Surrogate-model predictions

formula & system & functional & remark & transition level below conduction band (+2/+1) [eV] \\
\hline
gallium nitride & Ni-Ag pair (Ni$_{\mathrm{i}}$–Ag$_{\mathrm{Ga}}$) & ML-predicted HSE06 & shallow levels aren't counted & 3.13 \\